Crystal; Space group; Method; Remark; Result
amorphous As35Te45S20; -; ML-r2SCAN+D3; a learned potential made the glass; estimated bandgap without tail states 1.17 eV
InFe2; P6/mmm; ML-r2SCAN meta-GGA; without LO-TO splitting; top zone-centre optical mode 264 cm⁻¹
SnS2 monolayer supported on MoSi2 (110); -; ML-r2SCAN+rVV10; -; unrelaxed separation energy per unit area 2.64 J/m2
HfSi/c-BN (110) metal-semiconductor junction; -; ML-r2SCAN meta-GGA; -; interfacial energy γ 2.95 J/m2
AsP3Sb2Sc12Te6; Cm; ML-r2SCAN meta-GGA; -; G 47.4 GPa
PdSnSr4; C2/c; ML-r2SCAN meta-GGA; -; plasma frequency 1.86 eV
Cs2RbS4Ta; I-42m; ML-r2SCAN+rVV10; -; valence-band hole effective mass 2.28 m₀
Pm-3m SrHg(110) on P63/mmc Ho(0001); -; ML-r2SCAN+rVV10; this method failed a lab check; W_sep 1.69 J/m2